Machine-learning estimates, not calculations

Task: estimate the estimated HSE06 result for the V_N-V_O complex in orthorhombic Si2N2O.
Answer: binding energy for v_N(-1) + v_O(-1) → v_N–v_O(-2) 0.77 eV

Task: estimate the surrogate HSE06 result for the Sc-on-Hf substitution paired with Se on the O sublattice at nearest-neighbour distance in HfO2 (Pca21).
Answer: neutral-state association energy 1.39 eV

Q: What does surrogate HSE06 give for one Re atom in place of a host Sn atom paired with a single Zr atom replacing Sn at nearest-neighbour distance in romarchite (SnO)?
A: The energy released by the reaction Re_Sn(+1) + Zr_Sn(0) → Re_Sn–Zr_Sn(+1) is 0.15 eV.

Q: What does ML-predicted HSE06 give for a single Be interstitial and a single Zn atom replacing Si side by side in 4H-SiC?
A: The Fermi-level-dependent binding energy at the conduction band's bottom is 0.89 eV.

Task: estimate the ML-predicted HSE06 result for Ti on Y's site next to interstitial C in bixbyite Y2O3.
Answer: binding energy (positive if they attract) (between neutral defects) 1.52 eV

Q: What does ML-estimated HSE06 give for a complex of Na on the Al site and a Zr_Al substitution in theta-Al2O3 (C2/m)?
A: The binding energy (positive if they attract) (Na_Al(-2) + Zr_Al(0) → Na_Al–Zr_Al(-2)) is 0.26 eV.

Q: What does ML-predicted HSE06 give for a single Nb atom replacing Zr with substitutional Ta on the Zr site as its nearest neighbour in monoclinic ZrO2 (P21/c)?
A: The pair binding energy (Nb_Zr(-1) + Ta_Zr(+1) → Nb_Zr–Ta_Zr(0)) is 0.26 eV.

Task: estimate the estimated HSE06 result for a complex of Ag replacing a Hf atom and an O_i interstitial in Hf0.5Zr0.5O2 in hafnia's polar orthorhombic form, with Hf and Zr in alternate (001) planes.
Answer: neutral complex dissociation energy 1.43 eV

Task: estimate the ML-predicted HSE06 result for the first-neighbour pair formed by the Cl interstitial and Sc substituting for Ga in zinc-blende GaAs.
Answer: binding energy (positive if they attract) (Sc_Ga(0) + Cl_i(-1) → Sc_Ga–Cl_i(-1)) 0.42 eV

Q: What does ML-estimated HSE06 give for Sr in place of one Ga atom beside Si substituting for Ga in β-Ga2O3?
A: The complex binding energy with E_F at mid-gap is 0.56 eV.

Q: What does ML-predicted HSE06 give for Li at a site normally held by In with a single Re atom replacing In as its nearest neighbour in InGaZnO4 (P2/m) (an ordered alloy)?
A: The energy lowering upon pairing, Li_In(-2) + Re_In(+3) → Li_In–Re_In(+1) is 2.31 eV.

Q: What does estimated HSE06 give for the B-on-In substitution immediately neighbouring the Zr-on-In substitution in bixbyite In2O3 (Ia-3)?
A: The binding energy (positive if they attract) (B_In(+1) + Zr_In(+1) → B_In–Zr_In(+2)) is -0.03 eV.

Task: estimate the surrogate HSE06 result for a complex of magnesium in place of one gallium atom and a missing gallium atom in wurtzite GaN (P63mc).
Answer: charge-conserving binding energy for Mg_Ga(-1) + v_Ga(0) → Mg_Ga–v_Ga(-1) 0.03 eV

Task: estimate the ML-estimated HSE06 result for the Ca_B-K_i complex in h-BN (P63/mmc).
Answer: complex binding energy, Ca_B(0) + K_i(+1) → Ca_B–K_i(+1) 1.37 eV

Task: estimate the surrogate HSE06 result for Br on C's site next to interstitial C in diamond.
Answer: binding energy at E_F = the valence band's top 0.86 eV

Task: estimate the ML-estimated HSE06 result for a complex of a single Ta atom replacing La and Hf on the La sublattice at nearest-neighbour separation in hexagonal La2O3.
Answer: binding energy associated with Hf_La(+1) + Ta_La(0) → Hf_La–Ta_La(+1) 0.28 eV

Q: What does ML-HSE06 give for the Mo_In-N_P complex in zinc-blende InP?
A: The binding energy, neutral complex from neutral partners is 0.4 eV.

Q: What does ML-predicted HSE06 give for a complex of Ti on the Al site and a Be interstitial in wurtzite AlN?
A: The neutral-state association energy is 0.89 eV.

Q: What does surrogate HSE06 give for Ni on W's site next to Re on W's site in 2H-WSe2 (P63/mmc)?
A: The pair binding energy for a Fermi level at the valence band's top is -0.02 eV.

Task: estimate the estimated HSE06 result for a complex of gold on the germanium site and silicon on the germanium site in germanium.
Answer: binding energy when E_F lies at the valence band's top -0.03 eV

Q: What does surrogate HSE06 give for the Ag_Si-B_Si pair in diamond cubic Si (Fd-3m)?
A: The fixed-charge binding energy for Ag_Si(0) + B_Si(-1) → Ag_Si–B_Si(-1) is 0.27 eV.

Task: estimate the surrogate HSE06 result for Al on Ge's site next to C on Ge's site in rutile GeO2.
Answer: pair binding energy for a Fermi level at the valence band's top 0.75 eV

Q: What does estimated HSE06 give for the O_i defect and a single Nb atom replacing W side by side in tungstenite (WS2) (P63/mmc)?
A: The energy gain upon Nb_W(-1) + O_i(0) → Nb_W–O_i(-1) is 0.21 eV.

Q: What does ML-HSE06 give for copper replacing a boron atom next to a potassium atom occupying a boron site in zinc-blende BAs?
A: The neutral complex dissociation energy is 0.83 eV.